crystal; space group; case; theory; ionization potential [eV]
C13H9BrF5N(010); Pc; -; ML-r2SCAN+rVV10; 5.96
AsBaNbO6(110); Pmc21; -; ML-r2SCAN+rVV10; 6.42
Hg3As4O12I2; P-1; (01-2) surface; ML-r2SCAN+rVV10; 7.10
Br4C2CdFrLi3(10-1); P-1; -; ML-DFT-r2SCAN; 5.70
ZrTaBiS3O3; P1; (010) surface; ML-DFT-r2SCAN; 6.33
Ge2Li2S5Zn(01-1); P1; -; ML-r2SCAN+rVV10; 5.80
MgO3Pt(0001); P-31c; -; ML-r2SCAN+rVV10; 6.62
Cd2Mg2Se3Te(110); P1; -; ML-DFT-r2SCAN; 6.18